# Machine-learning estimates for materials that may not exist (not first-principles results)

When a V_Cu center in Li3Y4CuTe8 [P4/m, No. 83] is calculated with ML-r²SCAN with HSE06 band edges (remark: further charges may be stable), the (+1/0) defect level above the top of the valence band is 0.01 eV.
When the cubic NdSe(100)/palmierite-type Sr3V2O8(0001) interface, coincidence cell 2 is calculated with ML-r²SCAN+rVV10 with HSE06 band edges (remark: this method failed a lab check; 4f levels left out), the Schottky barrier Φ_n is 0.45 eV.
When Mg6CrO8 [Fm-3m, No. 225] is calculated with ML-r²SCAN+U and HSE06, the high-frequency relative permittivity is 3.28.
When amorphous N51Ba27C22 at 2.362 g/cm³ is calculated with ML-r²SCAN+rVV10 (remark: a learned potential made the glass), the energy of formation ΔE_f is -1.09 eV per atom.
When Ia-3 Dy2O3(110) on P31c Si3N4(10-10) is calculated with ML-r²SCAN+rVV10 with HSE06 band edges (remark: 4f levels left out), the E_v(Dy2O3) - E_v(Si3N4) is -1.47 eV.
When a N_Hf center in Li2ScHfN3 [P21/m, No. 11] is calculated with ML-r²SCAN with HSE06 band edges (remark: further charges may be stable), the (0/-1) defect level above the top of the valence band is 1.28 eV.
When amorphous Mg38Sb24Al22Ta16 oxide is calculated with an ML model of a learned potential, the mass density (ρ) is 4.58 g/cm³.
We ran ML-r²SCAN+rVV10 on H17C13I2N7 [C2/m, No. 12] and found that its G-modulus is 5.1 GPa.
We ran ML-r2SCAN on Cu2SnO4 [P-1] and found that its direction-averaged coefficient of linear thermal expansion (CLTE) at room temperature is 7.9 10⁻⁶/K.
We ran ML-r²SCAN+rVV10 with HSE06 band edges on the scheelite-structured HfGeO4(112)/TiAl(101) interface and found that its Schottky barrier Φ_n is 2.08 eV.
When the (101) surface of ZnCuCrS4 [Imma, No. 74] is calculated with ML-r2SCAN, the electron work function is 5.39 eV.
When VTe2/1L MoTe2 is calculated with ML-r²SCAN+rVV10 with HSE06 band edges (remark: this method failed a lab check), the Schottky barrier Φ_n is 1.02 eV.
We ran ML-r2SCAN on Sr4TaZn3Bi6Pd20 [P21/c, No. 14] and found that its G-modulus is 27.7 GPa.
We ran ML-HSE06 on the (201) surface of Sc2O3 (scandium oxide) [Pnma, No. 62] (from the bulk band edges) and found that its ionization potential (IP) is 7.22 eV.
We ran ML-r2SCAN on amorphous Sn41Al34Ga25 oxide (remark: a learned potential made the glass) and found that its dielectric constant κ (static) is 12.1.
When the (10-11) surface of Ba3(BO3)2 [R-3c] (from the bulk band edges) is calculated with ML-HSE06, the ionization potential (IP) is 4.77 eV.
When Dy4Be3O9 [I213] is calculated with ML-HSE06 (remark: 4f levels left out), the estimated bandgap is 5.90 eV.
We ran ML-HSE06+SOC on In0.1875Al0.8125As0.0625P0.9375/InxAl1−xAs (x = 0.1875), strained to AlAs0.875Sb0.125 (001) (remark: this method failed a lab check) and found that its E_c(In0.1875Al0.8125As) - E_c(In0.1875Al0.8125As0.0625P0.9375) is 0.39 eV.
We ran ML-r²SCAN+D4 on the (0001) surface of PtS2 (platinum disulfide) [R-3m, No. 166] and found that its ionization potential (IP) is 6.24 eV.
When BaBiO2(OH) [P21/c, No. 14] is calculated with ML-r²SCAN, quasi-harmonic to first order, the r2SCAN-calculated average linear thermal expansivity at room temperature is 16.3 10⁻⁶/K.
When VIr on AlGaN2(10-10) is calculated with ML-r²SCAN with HSE06 band edges (remark: this method failed a lab check), the Schottky barrier Φ_n is 1.78 eV.
We ran ML-r2SCAN on La8MgN5 [C2/m, No. 12] and found that its bulk modulus B is 58 GPa.
When a V_La⁰ center in LaPd [Cmcm, No. 63] (La-rich) is calculated with ML-r2SCAN, the formation energy E_f is 2.66 eV.
We ran ML-r²SCAN+rVV10 on Cr(110) on MgO(110) (rock salt structure) (remark: this method failed a lab check) and found that its reversible work per unit area to separate the interface into two free surfaces is 2.45 J/m².